Estimates for ideal, clean interfaces

According to ML-estimated r2SCAN+rVV10, Cr$_{2}$AlC(0001) [P6$_{3}$/mmc]/ZrNi$_{3}$(10$\bar{1}$0) [P6$_{3}$/mmc] has a work of separation of 5.07 J/m².

At the ML-estimated r2SCAN+rVV10 level, Sr$_{3}$P$_{2}$O$_{8}$(0001) [R$\bar{3}$m]/Ta$_{2}$O$_{5}$(100) [C2/c] shows a work of separation of 0.91 J/m².